Learned estimates of DFT results for known or invented materials (not calculations):

Compound & Theory & Ideal work of separation (unrelaxed) [J/m2] \\
\hline
single-layer PtS2/Zr (10-10) & ML-r2SCAN+rVV10 & 6.5 \\
monolayer PtS2 on TiS2 & ML-r2SCAN+rVV10 & 0.3 \\
single-layer SnS/TaSe2 & ML-r2SCAN+rVV10 & 0.4 \\
monolayer ZrSe2 on TiN(100) & ML-r2SCAN+rVV10 & 1.0 \\